Machine-learning estimates, not calculations

Calculations on TbN (100) grown on SiO₂ (001) (P4₁2₁2) with estimated r2SCAN+rVV10 yield a W_sep of 2.91 J m-2. Calculations on Sr₂TiO₄ (001) grown on GaSb (100) with estimated r2SCAN+rVV10 yield a W_sep of 0.79 J m-2.